We used a machine-learned model to estimate what the named method would give for every value below; these are not calculations or measurements. Some random noise has been added.

Checked the ML-predicted r2SCAN best-site segregation energy for the S_i defect placed at the Mg2La-on-Si(111) interface (remark: an idealized interface) and got -3.0 eV.
Within the ML-predicted r2SCAN approximation, the bulk-to-interface segregation energy for substitutional N at the interface that Si(110) forms with PtAl2 (remark: an idealized interface) takes the value -2.7 eV.
Applied to the alpha-FeSi2/Si(001) interface with an extra Hf atom between lattice sites (remark: an idealized interface), ML-predicted r2SCAN gives the interfacial segregation energy (energy at the preferred interface site, taking the semiconductor interior as zero) as about -2.5 eV.
Note that the ML-predicted r2SCAN interface segregation energy (referenced to the dopant inside the semiconductor, negative if the best interface site attracts it) for one Nb atom in an interstitial position sitting between the PtSn (relaxed from COD 1539840) film and the Si(110) surface (remark: an idealized interface) is -1.98 eV.
ML-predicted r2SCAN solute segregation energy (energy with the dopant at its preferred interface site less that with it in the semiconductor) for an interface between Y2Au and Si(110) containing a single Te atom replacing Si (remark: an idealized interface): -3.4 eV.
Note that the ML-predicted r2SCAN dopant segregation energy (best interface site relative to the semiconductor interior, negative if the interface is preferred) for the Fe interstitial at the Si(001) face beneath a layer of LaGe (relaxed from COD 7222537) (remark: an idealized interface) is about -1.6 eV.
At the ML-predicted r2SCAN level, the energy of segregation (dopant at the optimal interface site minus dopant in the semiconductor) for an interface between TaN and SiGe(110) containing substitutional Ga (remark: an idealized interface) is -0.26 eV.
In this work, the bulk-to-interface segregation energy for an interstitial Pd atom sitting between the amorphous Sc0.9Hf0.1O1.55 film and the Si(001) surface (remark: an idealized interface; a learned potential made the glass) at the ML-predicted r2SCAN level is -0.7 eV.
At the ML-predicted r2SCAN level, the best-site segregation energy (interface minus semiconductor interior) for the Ag interstitial at the interface that SiGe(110) forms with YSi (remark: an idealized interface) is about -1.4 eV.
In the case of the Hf_i defect at the Si(111) face beneath a layer of Pb (fcc) (remark: an idealized interface), the dopant segregation energy from ML-predicted r2SCAN is about -1.95 eV.
In the case of N on the Ge sublattice at the junction of La and Ge(111) (remark: an idealized interface), the interfacial segregation energy (energy at the preferred interface site, taking the semiconductor interior as zero) from ML-predicted r2SCAN is -3.2 eV.
Question: For an interstitial C atom at the interface of Si(111) with an overlayer of Yb (remark: an idealized interface), what is the segregation energy per atom (most stable interface position minus a position inside the semiconductor) in ML-predicted r2SCAN? Answer: -1.1 eV.
Turning to Sn on a host lattice site at the interface that Si(110) forms with Sr5Ge3 (remark: an idealized interface), the ML-predicted r2SCAN segregation energy (final minus initial energy as the dopant leaves the semiconductor interior for the best interface site) amounts to -0.9 eV.
The ML-predicted r2SCAN value of the interfacial segregation energy (energy at the preferred interface site, taking the semiconductor interior as zero) for an extra Zn atom between lattice sites at an interface site in the NbB/Ge(111) stack (remark: an idealized interface) is about -1.4 eV.
At the ML-predicted r2SCAN level, the energy of segregation (dopant at the optimal interface site minus dopant in the semiconductor) for the TaB2/Si(001) interface with a single Ta interstitial (remark: an idealized interface) is -2.58 eV.
The segregation energy (dopant energy at the best interface site minus that inside the semiconductor) obtained with ML-predicted r2SCAN for a single Sc interstitial sitting between the Er5Si3 film and the Ge(001) surface (remark: an idealized interface) is -2.6 eV.
